Estimated by a model fitted to DFT

With estimated r2SCAN+rVV10, we obtain for Cd(0001) on Pd2Si(11−21) (Fe2P structure) (remark: this method has passed no lab check, and failed one on pairs that react) a W_sep of 1.78 J/m2.

With estimated r2SCAN+rVV10, we obtain for Ni(001) on NiGe(011) (remark: this method has passed no lab check, and failed one on pairs that react) a W_sep of 3.31 J/m2.